Surrogate-model predictions

| formula | functional | remark | result |
|---|---|---|---|
| Im-3m W(110) on R-3m TlSbTe2(10-14) | estimated r²SCAN+rVV10 | this method failed a lab check: work of separation | work of separation (WoS) 2.36 J/m2 |
| Pt(111)/Sr2Nb2O7(010) stack | estimated r²SCAN+rVV10 | this method failed a lab check: work of separation | work of separation (WoS) 0.77 J/m2 |
| C2/m NbTe2(10-1) on P63/mmc Hf(10-10) | estimated r²SCAN+rVV10 | - | work of separation (WoS) 1.84 J/m2 |
| GaSb(111)B/RbLaS2(0001) stack | estimated r²SCAN+rVV10 | - | work of separation (WoS) 0.47 J/m2 |
| MgCl2(0001)/RbLuSe2(0001) stack | estimated r²SCAN+rVV10 | - | work of separation (WoS) 0.18 J/m2 |
| YbIn(111)/Li2Te(111) stack | estimated r²SCAN+rVV10 | this method failed a lab check: work of separation | work of separation (WoS) 0.64 J/m2 |
| Sb(0001)/Sr2TiO4(001) stack | estimated r²SCAN+rVV10 | this method failed a lab check: work of separation | work of separation (WoS) 0.37 J/m2 |
| K2PtCl6(110)/Bi2S3(100) stack | estimated r²SCAN+rVV10 | - | work of separation (WoS) 0.16 J/m2 |
| Ag(100)/Fe3O4(110) stack | estimated r²SCAN+rVV10 | - | work of separation (WoS) 1.3 J/m2 |
| Ce(001) in contact with rutile-type SiO2(110) | estimated r²SCAN+rVV10 | this method failed a lab check: a work of adhesion's change between two substrates | interfacial cleavage energy 1.89 J/m2 |
| Nb3Au(110)/Dy2O3(110) stack | estimated r²SCAN+rVV10 | this method failed a lab check: work of separation | work of separation (WoS) 2.44 J/m2 |
| Pt2Si(101)/KAuO2(001) stack | estimated r²SCAN+rVV10 | this method failed a lab check: work of separation | work of separation (WoS) 0.49 J/m2 |
| Th(110)/NbAs(103) stack | estimated r²SCAN+rVV10 | - | work of separation (WoS) 2.81 J/m2 |
| Fd-3m LaPt2(111) on R-3m GeSb2Te4(0001) | estimated r²SCAN+rVV10 | this method failed a lab check: work of separation | work of separation (WoS) 1.46 J/m2 |
| Hf(0001) on OsO2(101) (rutile structure) | estimated r²SCAN+rVV10 | this method has passed no lab check, and failed one on pairs that react | interfacial cleavage energy 5.51 J/m2 |
| VRh3(111)/ErMg(111) stack | estimated r²SCAN+rVV10 | - | work of separation (WoS) 3.69 J/m2 |